Surrogate-model predictions for materials that may not exist:

Q: What does ML-r²SCAN+rVV10 give for amorphous Sc45Hf32Ta23 oxide (remark: a learned potential made the glass)?
A: The density is 6.96 g cm⁻³.

Q: What does ML-r²SCAN+rVV10 give for amorphous Al41Hf32La27 oxide (remark: a learned potential made the glass)?
A: The density is 6.29 g cm⁻³.

Q: What does ML-r²SCAN+rVV10 give for amorphous Sc44Mn33La23 oxide (remark: a learned potential made the glass)?
A: The density is 4.89 g cm⁻³.

Task: estimate the ML-r²SCAN+rVV10 result for a-IGTO (Ga:Sn:In = 45:29:26) (remark: a learned potential made the glass).
Answer: density 6.17 g cm⁻³

Task: estimate the ML-r2SCAN result for amorphous Co81P14Hf5 (remark: a learned potential made the glass).
Answer: density 8.95 g cm⁻³

Task: estimate the ML-r²SCAN+rVV10 result for a-Si21.5Y9.2B6.2Zr1.5O46.2N15.4 (remark: a learned potential made the glass).
Answer: density 3.35 g cm⁻³

Q: What does ML-r²SCAN+rVV10 give for (Nb2O5)0.612(TiO2)0.276(Ta2O5)0.112 glass (remark: a learned potential made the glass)?
A: The density is 4.60 g cm⁻³.

Task: estimate the ML-r²SCAN+rVV10 result for amorphous La72Nb16Ge12 oxide (remark: a learned potential made the glass).
Answer: density 5.88 g cm⁻³

Q: What does ML-r²SCAN+rVV10 give for amorphous silicon boron zirconium oxide (Si0.63B0.22Zr0.15O1.89) (remark: a learned potential made the glass)?
A: The density is 2.57 g cm⁻³.

Q: What does ML-r²SCAN+rVV10 give for a-Te30.3La9O34N26.7 (remark: a learned potential made the glass)?
A: The density is 5.45 g cm⁻³.

Q: What does ML-r2SCAN give for a-Co-B-S-Zn (21 at.% B, 21 at.% S and 4 at.% Zn, balance Co) (remark: a learned potential made the glass)?
A: The density is 6.81 g cm⁻³.

Q: What does ML-r²SCAN+rVV10 give for amorphous Sb53P26Zr21 oxide (remark: a learned potential made the glass)?
A: The density is 4.78 g cm⁻³.